ML-r2SCAN meta-GGA predicts that B2 Ta5 Ti1 W5 in Amm2, No. 38 has a plasma frequency of 4.29 eV.

ML-r2SCAN meta-GGA predicts that ordered Ba0.75Sr0.25Co2Si2 in Pnma, No. 62 has a plasma frequency of 1.68 eV.

ML-r2SCAN meta-GGA predicts that Nb2Ni3Si in P63/mmc has a plasma frequency of 3.04 eV.

ML-r2SCAN meta-GGA gives N1 Ni1 Pt6 in P4/mmm, No. 123 a plasma frequency of 4.20 eV.

ML-r2SCAN+rVV10 predicts that K2AgInSb2 in Ibam has a plasma frequency of 0.62 eV.

ML-r2SCAN meta-GGA gives Fe21 N7 Si31 Zr2 in P-31m, No. 162 a plasma frequency of 1.37 eV.

ML-r2SCAN meta-GGA gives C2 N1 P1 Sc4 in P2/m, No. 10 a plasma frequency of 3.42 eV.

ML-r2SCAN meta-GGA gives Al15 Er4 Gd1 in R-3m, No. 166 a plasma frequency of 3.82 eV.